Estimated by a model fitted to DFT

Compound; Theory; Remark; Work of separation [J/m²]
film of cubic Tl2PtCl6(111) on orthorhombic Ca2SnO4(010); estimated r2SCAN+rVV10; -; 0.88
NiAl(110) deposited on V-terminated SrVO3(001) (cubic perovskite structure); estimated r2SCAN+rVV10; this method has passed no lab check, and failed one on pairs that react; 1.49
P-62m Pd2Si(0001) on Fd-3m TiW(110) [bcc (110)]; estimated r2SCAN+rVV10; -; 3.97
Pm-3m LaPb3(110) on I4/mcm Ta5Si3(110); estimated r2SCAN+rVV10; -; 2.48